Estimates for ideal, clean interfaces

Crystal & Method & Work of separation (WoS) [J/m²] \\
\hline
Pa(110) [I4/mmm] grown on CuS(0001) [P6$_{3}$/mmc] & ML-estimated r²SCAN+rVV10 & 4.67 \\